antimony (01-12) contact to 1L-ZrS3 | ML-r²SCAN+rVV10 | unrelaxed W_sep 0.34 J/m²
monolayer MoSSe (Se side down) on Ti(0001) | ML-r²SCAN+rVV10 | unrelaxed W_sep 1.98 J/m²
nickel (100) contact to 1L-BiOI | ML-r²SCAN+rVV10 | unrelaxed W_sep 0.87 J/m²
niobium carbide (100) contact to 1L-MoS2 | ML-r²SCAN+rVV10 | unrelaxed W_sep 0.73 J/m²
platinum ditelluride contact to 1L-α-In2Se3 (tetrahedral indium down) | ML-r²SCAN+rVV10 | unrelaxed W_sep 0.29 J/m²
monolayer ZrS2 on RuO2(110) | ML-r²SCAN+rVV10 | unrelaxed W_sep 0.32 J/m²
Pt3Sn (111) contact to 1L-GeS | ML-r²SCAN+rVV10 | unrelaxed W_sep 1.75 J/m²
molybdenum (100) contact to 1L-arsenene | ML-r²SCAN+rVV10 | unrelaxed W_sep 4.85 J/m²